Ta solute in Al at 550 K; ML-r2SCAN; grain-boundary segregation free energy ΔG_seg -0.32 eV